Surrogate-model predictions

ML-r²SCAN+rVV10 run on MgB2 (10-11)/InGaSb2 (100) [zincblende (110)] (remark: this method failed a lab check: work of separation) finished: work of separation = 1.2 J m-2
ML-r²SCAN+rVV10 run on LiBr (110)/NaCl (100) finished: work of separation = 0.2 J m-2
ML-r²SCAN+rVV10 run on TaSi2 (10-10)/AgGaTe2 (101) (remark: this method failed a lab check: work of separation) finished: work of separation = 1.5 J m-2
ML-r²SCAN+rVV10 run on Ga (001)/CrO2 (100) finished: work of separation = 1.3 J m-2
ML-r²SCAN+rVV10 run on SnF4 (001)/BAs (110) finished: work of separation = 0.3 J m-2
ML-r²SCAN+rVV10 run on Tm (0001)/YH2 (111) finished: work of separation = 2 J m-2
ML-r²SCAN+rVV10 run on I4/mcm Cr5B3(101) on Pm-3m HoRh(111) finished: work of separation = 4.3 J m-2
ML-r²SCAN+rVV10 run on Rh (001) on top of Ti-terminated 211 MAX-type Ti2AlN (0001) (remark: this method has passed no lab check, and failed one on pairs that react) finished: work of separation = 6.8 J m-2
ML-r²SCAN+rVV10 run on TmIn3 (111)/LaZn5 (0001) finished: work of separation = 2.2 J m-2
ML-r²SCAN+rVV10 run on Hf2S (10-12)/V2AlC (0001) finished: work of separation = 3.7 J m-2
ML-r²SCAN+rVV10 run on Ac (100)/Ru2B3 (10-11) finished: work of separation = 3.1 J m-2
ML-r²SCAN+rVV10 run on Cmcm VB(010) on Pnma Nb2C(201) finished: work of separation = 5.8 J m-2
ML-r²SCAN+rVV10 run on CoAl (110)/AuSn (10-11) finished: work of separation = 2.6 J m-2
ML-r²SCAN+rVV10 run on Be(0001) on Si-ended V3Si(111) (A15 structure) (remark: this method has passed no lab check, and failed one on pairs that react) finished: work of separation = 3.3 J m-2
ML-r²SCAN+rVV10 run on BeF2 (10-11)/cubic GaN (110) finished: work of separation = 1 J m-2
ML-r²SCAN+rVV10 run on P4/nmm Ta2Se(001) on P21/c ZrO2(11-1) (remark: this method failed a lab check: work of separation) finished: work of separation = 0.4 J m-2
ML-r²SCAN+rVV10 run on Fd-3m ScNi2(110) on P41212 SiO2(100) (remark: this method failed a lab check: work of separation) finished: work of separation = 3.5 J m-2
ML-r²SCAN+rVV10 run on Pm-3m TbZn(100) on Fm-3m SrSe(100) (remark: this method failed a lab check: work of separation) finished: work of separation = 0.8 J m-2
ML-r²SCAN+rVV10 run on Cs2ZrCl6 (110)/Ba3W2O9 (01-12) finished: work of separation = 0.2 J m-2
ML-r²SCAN+rVV10 run on Fm-3m TaN(100) on Fm-3m CaTe(100) (remark: this method failed a lab check: work of separation) finished: work of separation = 0.8 J m-2
ML-r²SCAN+rVV10 run on AuSn (0001)/cubic C (111) (remark: this method failed a lab check: work of separation) finished: work of separation = 2.5 J m-2
ML-r²SCAN+rVV10 run on Ba (110) on top of rhombohedral perovskite-type LaAlO3 (10−14) (remark: this method failed a lab check: a work of adhesion's change between two substrates) finished: work of separation = 1 J m-2
ML-r²SCAN+rVV10 run on YAg (110)/CuAlTe2 (001) (remark: this method failed a lab check: work of separation) finished: work of separation = 1.7 J m-2
ML-r²SCAN+rVV10 run on Pm-3m ZrRu(111) on R-3m RbHoSe2(10-11) (remark: this method failed a lab check: work of separation) finished: work of separation = 1.4 J m-2
ML-r²SCAN+rVV10 run on I4/mmm WSi2(101) on P-3m1 Ta2C(10-10) finished: work of separation = 4.8 J m-2
ML-r²SCAN+rVV10 run on Ba2BiSbO6 (01-12)/Mg3Sb2 (10-11) finished: work of separation = 1 J m-2
ML-r²SCAN+rVV10 run on Fe(110) on SrF2(110) (fluorite structure) (remark: this method failed a lab check: a work of adhesion's change between two substrates) finished: work of separation = 0.6 J m-2
ML-r²SCAN+rVV10 run on P21/c MoO2(100) on Fm-3m Pt(111) finished: work of separation = 2.1 J m-2
ML-r²SCAN+rVV10 run on FeAl3Si2 (100)/CsN3 (112) (remark: this method failed a lab check: work of separation) finished: work of separation = 0.6 J m-2
ML-r²SCAN+rVV10 run on Hf2Si (211)/Pt (100) finished: work of separation = 5.6 J m-2
ML-r²SCAN+rVV10 run on K (110)/Nb4AlC3 (0001) finished: work of separation = 0.9 J m-2
ML-r²SCAN+rVV10 run on Ni3P (100)/KBr (110) (remark: this method failed a lab check: work of separation) finished: work of separation = 0.6 J m-2